Estimated by a model fitted to DFT

{"formula": "cubic LaSn₃(100) covered by hexagonal Cr₂AlC(0001)", "xc": "ML-r²SCAN+rVV10", "interfacial work of separation [J/m^2]": 3.4}
{"formula": "β-Mn-type Mo₃Al₂C(100) covered by fcc Au(111)", "xc": "ML-r²SCAN+rVV10", "interfacial work of separation [J/m^2]": 3}
{"formula": "tetragonal Sr₂ZnN₂(001) covered by cubic Fe(110)", "xc": "ML-r²SCAN+rVV10", "remark": "this method failed a lab check: work of separation", "interfacial work of separation [J/m^2]": 1}
{"formula": "Imm2 Cu2SnTe3(010) on I4/mcm Ta5Si3(110)", "xc": "ML-r²SCAN+rVV10", "interfacial work of separation [J/m^2]": 2.6}
{"formula": "tetragonal PdHg(111) covered by hexagonal Ru(0001)", "xc": "ML-r²SCAN+rVV10", "interfacial work of separation [J/m^2]": 3.1}
{"formula": "cubic K₂PdCl₆(111) covered by hexagonal Sm(0001)", "xc": "ML-r²SCAN+rVV10", "remark": "this method failed a lab check: work of separation", "interfacial work of separation [J/m^2]": 2.6}
{"formula": "monoclinic TaSe₃(10-2) covered by hexagonal Ti(10-11)", "xc": "ML-r²SCAN+rVV10", "interfacial work of separation [J/m^2]": 2.9}
{"formula": "rhombohedral PtTe(0001) covered by orthorhombic Zr₃AlN(001)", "xc": "ML-r²SCAN+rVV10", "interfacial work of separation [J/m^2]": 1.9}
{"formula": "Pbcn W2C(010) on Fm-3m DyH2(110)", "xc": "ML-r²SCAN+rVV10", "interfacial work of separation [J/m^2]": 3}
{"formula": "trigonal SiTe₂(0001) covered by orthorhombic ZrSi(010)", "xc": "ML-r²SCAN+rVV10", "interfacial work of separation [J/m^2]": 1.2}
{"formula": "hexagonal Si₃N₄(0001) covered by cubic Ca(111)", "xc": "ML-r²SCAN+rVV10", "remark": "this method failed a lab check: work of separation", "interfacial work of separation [J/m^2]": 3.2}
{"formula": "tetragonal CuInS₂(101) covered by α-Pa(110)", "xc": "ML-r²SCAN+rVV10", "remark": "this method failed a lab check: work of separation", "interfacial work of separation [J/m^2]": 2.8}
{"formula": "rhombohedral CaGa₂As₂(10-14) covered by tetragonal NbPd₃(001)", "xc": "ML-r²SCAN+rVV10", "remark": "this method failed a lab check: work of separation", "interfacial work of separation [J/m^2]": 2.2}
{"formula": "rhombohedral CuInO₂(01-12) covered by tetragonal Sn(101)", "xc": "ML-r²SCAN+rVV10", "remark": "this method failed a lab check: work of separation", "interfacial work of separation [J/m^2]": 1}
{"formula": "rhombohedral Al₆Ge₅(11-20) covered by cubic La(111)", "xc": "ML-r²SCAN+rVV10", "remark": "this method failed a lab check: work of separation", "interfacial work of separation [J/m^2]": 2.6}
{"formula": "I4/mmm In(001) on Pm-3m LaSn3(110)", "xc": "ML-r²SCAN+rVV10", "interfacial work of separation [J/m^2]": 1.2}
{"formula": "scheelite-type CaZnF₄(112) covered by GaSe(0001) (P6₃/mmc)", "xc": "ML-r²SCAN+rVV10", "interfacial work of separation [J/m^2]": 0.3}
{"formula": "trigonal CaMg₂Bi₂(10-11) covered by fcc Ni(110)", "xc": "ML-r²SCAN+rVV10", "remark": "this method failed a lab check: work of separation", "interfacial work of separation [J/m^2]": 1.9}
{"formula": "cubic NiMnSb(110) covered by fcc Al(111)", "xc": "ML-r²SCAN+rVV10", "interfacial work of separation [J/m^2]": 2.1}
{"formula": "orthorhombic CaZrO₃(010) covered by cubic SrZrO₃(110)", "xc": "ML-r²SCAN+rVV10", "interfacial work of separation [J/m^2]": 1.7}
{"formula": "Im-3m W(110) on P-3m1 SiTe2(01-11)", "xc": "ML-r²SCAN+rVV10", "interfacial work of separation [J/m^2]": 3.2}
{"formula": "LaB₆(111) with a Sb(0001) overlayer", "xc": "ML-r²SCAN+rVV10", "remark": "this method has passed no lab check, and failed one on pairs that react", "interfacial work of separation [J/m^2]": 0.5}
{"formula": "cubic V₃Si(100) covered by cubic V₃Ge(111)", "xc": "ML-r²SCAN+rVV10", "interfacial work of separation [J/m^2]": 4.5}
{"formula": "tetragonal BaCu₂O₂(001) covered by cubic ScPd₃(110)", "xc": "ML-r²SCAN+rVV10", "remark": "this method failed a lab check: work of separation", "interfacial work of separation [J/m^2]": 2.4}
{"formula": "Cmc21 WP2(010) on P42/mnm IrO2(110)", "xc": "ML-r²SCAN+rVV10", "interfacial work of separation [J/m^2]": 2}
{"formula": "fluorite CaF₂(110) covered by hexagonal MgB₂(10-11)", "xc": "ML-r²SCAN+rVV10", "remark": "this method failed a lab check: work of separation", "interfacial work of separation [J/m^2]": 0.7}
{"formula": "trigonal ZrTe₂(0001) covered by trigonal Sc₂C(0001)", "xc": "ML-r²SCAN+rVV10", "interfacial work of separation [J/m^2]": 2}
{"formula": "triclinic HfZrO₄(001) [baddeleyite (001)] covered by tetragonal TaP(103)", "xc": "ML-r²SCAN+rVV10", "remark": "this method failed a lab check: work of separation", "interfacial work of separation [J/m^2]": 1.1}
{"formula": "I41/amd Sn(101) on P63/mmc Ru(0001)", "xc": "ML-r²SCAN+rVV10", "interfacial work of separation [J/m^2]": 3.1}
{"formula": "C15 ScNi₂(110) covered by tetragonal Y₂BiO₂(101)", "xc": "ML-r²SCAN+rVV10", "interfacial work of separation [J/m^2]": 2.3}
{"formula": "hexagonal GaS(0001) covered by hexagonal CaAgP(10-10)", "xc": "ML-r²SCAN+rVV10", "interfacial work of separation [J/m^2]": 0.5}
{"formula": "cubic C(111) covered by tetragonal Cs₂HgO₂(101)", "xc": "ML-r²SCAN+rVV10", "interfacial work of separation [J/m^2]": 0.4}